{"formula": "Sr6Ni8Ge3Pt2Rh4", "sg": "I4/mmm", "xc": "ML-r2SCAN", "B/G ratio": 2.18}
{"formula": "K₃Gd(BO₃)₂", "sg": "Pnnm", "xc": "ML-r2SCAN", "B/G ratio": 2.50}
{"formula": "HfTi2Al2", "sg": "P4/mbm", "xc": "ML-r2SCAN", "B/G ratio": 1.43}
{"formula": "Rh₄Pt₃ intermetallic", "sg": "Imm2", "xc": "ML-r2SCAN", "B/G ratio": 2.30}